Estimates, from a fitted model

For each compound: ML-estimated bandgap [eV]; ML-estimated volume per atom V₀ [Å³/atom]; ML-estimated Debye temperature θ_D [K]; ML-estimated Young's modulus E [GPa]; ML-estimated bulk modulus [GPa]
Ca0.96Cd0.04Br2 = 6.4 32.3 178 25.3 20
Tl2HgSn0.8Ge0.2Se4 = 1.2 27.7 132 29.7 25
HfO1.8S0.2 = 4.6 12.21 433 230 200
PrZnSn2S6 = 1.5 22.3 260 63 52
Y2.97In0.03Co5O12 = 1.6 10.79 558 226 190
HgHf2(SeN)2 = 1.4 18.59 224 105 110
LiGa0.53In0.47Te2 = 1.8 30.4 186 32.0 30
KBaCeS3 (Cmcm) = 2.5 29.8 233 52 37
Ag2MgSn0.94Si0.06S4 = 2.2 23.4 228 43.8 52
SrMg2P2 = 2.1 23.2 424 101 55
AsH7C3SN2O4 = 3.5 10.47 274 20.9 14
Sr2Cu(YbO3)2 (C2/m) = 3.0 13.70 366 145 120
SrNa2SnSe0.6S3.4 = 2.9 24.8 248 41.6 30
Si0.31Ge0.69 (Fd-3m) = 1.0 21.8 429 134 80
NaTe1.2Ag3Se0.8 = 0.74 23.9 151 31.9 38
RbIO2 = 2.7 22.4 170 28.6 24